Estimates for ideal, clean interfaces

[surrogate r²SCAN+rVV10] hexagonal Pt₂Si₃(101̄0)/cubic Ta(100) interface: work per unit area to separate the interface into two free surfaces = 4.2 J m-2
[surrogate r²SCAN+rVV10] trigonal Ta₂C(011̄1)/tetragonal Zr₃Ge(100) interface: work per unit area to separate the interface into two free surfaces = 3.5 J m-2
[surrogate r²SCAN+rVV10] R-3m PdCoO2(01-12) on Fm-3m Ir2P(111): work per unit area to separate the interface into two free surfaces = 2.1 J m-2
[surrogate r²SCAN+rVV10] hexagonal NdGa₂(0001)/orthorhombic V₂B₃(010) interface: work per unit area to separate the interface into two free surfaces = 3.5 J m-2
[surrogate r²SCAN+rVV10] Ni(001)/Sr-terminated SrZrO₃(010) (remark: this method failed a lab check: a work of adhesion's change between two substrates): reversible work per unit area to separate the interface into two free surfaces = 1.4 J m-2
[surrogate r²SCAN+rVV10] cubic AlSb(110)/orthorhombic AlTaO₄(010) interface: work per unit area to separate the interface into two free surfaces = 0.7 J m-2
[surrogate r²SCAN+rVV10] rhombohedral Y₆WO₁₂(112̄0)/cubic NaBr(100) interface: work per unit area to separate the interface into two free surfaces = 0.7 J m-2
[surrogate r²SCAN+rVV10] Pm-3m MgAg(100) on P21/c ZrO2(11-1) (remark: this method failed a lab check: work of separation): work per unit area to separate the interface into two free surfaces = 1.2 J m-2
[surrogate r²SCAN+rVV10] orthorhombic BaCO₃(001)/tetragonal Ba₄Sb₂O(101) interface: work per unit area to separate the interface into two free surfaces = 0.6 J m-2
[surrogate r²SCAN+rVV10] Pm-3n Nb3Sn(111) on Fm-3m InTe(111): work per unit area to separate the interface into two free surfaces = 2.5 J m-2
[surrogate r²SCAN+rVV10] cubic CoSi(100)/cubic Cr(110) interface: work per unit area to separate the interface into two free surfaces = 4 J m-2
[surrogate r²SCAN+rVV10] Cmcm HfTe5(010) on Im-3m Mo(110): work per unit area to separate the interface into two free surfaces = 1.8 J m-2
[surrogate r²SCAN+rVV10] Pm-3m MgAg(110) on P42/mnm MgF2(110) (remark: this method failed a lab check: work of separation): work per unit area to separate the interface into two free surfaces = 0.6 J m-2
[surrogate r²SCAN+rVV10] K(110)/YB-terminated YB₂(112̄1) (remark: this method has passed no lab check, and failed one on pairs that react): reversible work per unit area to separate the interface into two free surfaces = 0.9 J m-2
[surrogate r²SCAN+rVV10] cubic PrPt₂(111)/InSe(0001) (P6̄m2) interface (remark: this method failed a lab check: work of separation): work per unit area to separate the interface into two free surfaces = 1.3 J m-2
[surrogate r²SCAN+rVV10] hexagonal AlN(112̄0)/rhombohedral ZnPtF₆(011̄2) interface: work per unit area to separate the interface into two free surfaces = 1.7 J m-2